Wherever a method is named below, the value is a machine-learned estimate of what it would give, not a calculation or measurement. Some random noise has been added.

The table lists the ML-r2SCAN segregation energy (energy change on moving the dopant from inside the semiconductor to its most stable interface site) for the Ni interstitial where Ir2Si meets Ge(111) (remark: an idealized interface) as about -2.1 eV.
The ML-r2SCAN number for the dopant segregation energy (positive if the dopant prefers the semiconductor interior to every interface site) of substitutional S on the Si site at the Si(001) face beneath a layer of amorphous Sc0.9Hf0.1O1.55 (remark: an idealized interface; a learned potential made the glass) is about -1.2 eV.
Using ML-r2SCAN, we find that the segregation energy (final minus initial energy as the dopant leaves the semiconductor interior for the best interface site) for interstitial Mo where amorphous Ta0.9Nb0.1O2.5 meets Si(001) (remark: an idealized interface; a learned potential made the glass) is about -0.15 eV.
Entry for Al occupying one Si site at the interface that Si(110) forms with LaGe (relaxed from COD 7222537) (remark: an idealized interface): ML-r2SCAN interfacial segregation energy = about -0.88 eV.
The ML-r2SCAN value of the interfacial segregation energy (energy at the preferred interface site, taking the semiconductor interior as zero) for substitutional B on the Si site at the boundary between SiGe(001) and a film of TaRh3 (relaxed from COD 1537859) (remark: an idealized interface) is -0.1 eV.
The minimum segregation energy (interface minus semiconductor interior, at the most favourable site) for In occupying one Ge site at the NiAs/Ge(001) interface (remark: an idealized interface), according to ML-r2SCAN, is about -0.97 eV.
The interface segregation energy (referenced to the dopant inside the semiconductor, negative if the best interface site attracts it) obtained with ML-r2SCAN for the Pd interstitial placed at the Zn-on-Si(111) interface (remark: an idealized interface) is -1.51 eV.
As for Te on a host lattice site at the Si(001) face beneath a layer of NiZn (relaxed from COD 1538139) (remark: an idealized interface), the interface segregation energy (referenced to the dopant inside the semiconductor, negative if the best interface site attracts it) with ML-r2SCAN comes out at -1.1 eV.
We report the ML-r2SCAN segregation energy (energy change on moving the dopant from inside the semiconductor to its most stable interface site) for an interface between Zn and Si(110) containing an extra C atom between lattice sites (remark: an idealized interface) as -1.4 eV.
Question: For the Bi-on-Ge substitution placed at the amorphous Ga2O3-on-Ge(001) interface (remark: an idealized interface; a learned potential made the glass), what is the segregation energy (best interface site versus semiconductor bulk, negative values favour pile-up) in ML-r2SCAN? Answer: about -1.0 eV.
Applied to the vanadium interstitial placed at the Mo3Ge-on-Ge(110) interface (remark: an idealized interface), ML-r2SCAN gives the dopant segregation energy as -3.1 eV.
In the ML-r2SCAN description of an extra Li atom between lattice sites at the interface between TaSi2 and Ge(111) (remark: an idealized interface), the segregation energy is -0.3 eV.
The ML-r2SCAN result for the best-site segregation energy of a single Zn interstitial at the buried interface of CoSi-covered SiGe(001) (remark: an idealized interface) is about -2.56 eV.
The table lists the ML-r2SCAN segregation energy (final minus initial energy as the dopant leaves the semiconductor interior for the best interface site) for an extra Mn atom between lattice sites at the interface of amorphous SiO2 on Si(001) (remark: an idealized interface; a learned potential made the glass) as -0.6 eV.
The segregation energy (energy change on moving the dopant from inside the semiconductor to its most stable interface site) for substitutional Se at the SiGe(001) face beneath a layer of CaBi2 (remark: an idealized interface), according to ML-r2SCAN, is -2.4 eV.
Note on an interface between HfSn and SiGe(110) containing substitutional Ga on the Si site (remark: an idealized interface): bulk-to-interface segregation energy with ML-r2SCAN is -0.85 eV.
